(131)-oriented PtTi<sub>2</sub>O<sub>6</sub> surface (Cmmm), from the bulk band edges by ML-r2SCAN -> ionization energy 6.7 eV
(11-21)-oriented Zr<sub>4</sub>CuInN<sub>2</sub> surface (P-6m2) by ML-PBEsol -> γ<sub>surf</sub> 1.8 J m⁻²
(001)-oriented Zr<sub>5</sub>CS<sub>5</sub> surface (C2/m) by ML-PBEsol -> γ<sub>surf</sub> 0.7 J m⁻²
(10-18)-oriented Hf<sub>2</sub>TaN<sub>3</sub> surface (P6<sub>3</sub>/mmc) by ML-r2SCAN -> WF 3.4 eV
VN/O-terminated diamond(100) by ML-r2SCAN -> interfacial energy per unit area (γ<sub>int</sub>) -3.5 J m⁻²
TiReMoTe (P4/nmm) by ML-HSE06 -> estimated electronic band gap 0.0 eV
ZrAl<sub>3</sub>/ZnO(000-1) by ML-r2SCAN -> interfacial energy per unit area (γ<sub>int</sub>) -3.4 J m⁻²
BaCuInF7 (C2/c), Cu and In on each other's sites, charge: 0 by ML-r2SCAN -> energy cost of swapping two nearby atoms 0.5 eV
CoAl(110) on SiC(110) (zinc blende structure) by ML-r²SCAN+rVV10 (remark: this method failed a lab check) -> W<sub>sep</sub> 3.3 J m⁻²
AlGaAs<sub>2</sub>(001) [zincblende (100)]/fcc Co(111) junction by ML-r²SCAN+rVV10 (remark: this method failed a lab check) -> W<sub>sep</sub> 2.2 J m⁻²
SrLu<sub>2</sub>HfS<sub>6</sub> (C2/m) by ML-HSE06 -> estimated electronic band gap 2.9 eV
RbKPaBr<sub>6</sub> (P-31c), neutral Pa vacancy defect, Pa-rich by ML-r²SCAN+rVV10 -> formation energy 5.9 eV
Nb6Mo5Co (P21212) by ML-r2SCAN -> shear modulus G 82 GPa
a-Si<sub>26</sub>S<sub>74</sub> by ML-r2SCAN (remark: a learned potential made the glass) -> static dielectric constant 4.5
In (I4/mmm), dilute Hf solute by ML-r2SCAN -> ΔH<sub>sol</sub> (elemental solute reference) 0.1 eV
monolayer MoSe<sub>2</sub> contacted by 1T-TaS<sub>2</sub> by ML-r²SCAN+rVV10 -> energy per unit area to separate the interface into unrelaxed slabs 0.3 J m⁻²
Bi<sub>2</sub>O<sub>3</sub>F<sub>3</sub> (I2<sub>1</sub>3) by ML-r²SCAN+rVV10 -> estimated electronic band gap 0.0 eV
HfRh<sub>3</sub>/Si(111), with Ge segregated at the interface by ML-r2SCAN -> interfacial energy per unit area (γ<sub>int</sub>) -0.8 J m⁻²
amorphous Sb77Yb23 oxide by ML-r2SCAN (remark: a learned potential made the glass) -> form. energy -2.0 eV/atom
Imm2 Cu2SnTe3(010) on F-43m GaSb(110) by ML-r²SCAN+rVV10 with HSE06 band edges (remark: this method failed a lab check) -> Schottky barrier Φ<sub>n</sub> 0.6 eV
AlAsSe<sub>3</sub> (C2/m) by ML-r2SCAN -> static relative permittivity 11
Ta<sub>8</sub>W<sub>2</sub>Mo (C2/m) by ML-r2SCAN -> shear modulus G 73 GPa
AlGeRh (Cmmm) by ML-r2SCAN -> shear modulus G 54 GPa
(100)-oriented Cs<sub>2</sub>PdBr<sub>6</sub> surface (Fm-3m), from the bulk band edges by ML-r²SCAN+rVV10 -> ionization energy 5.9 eV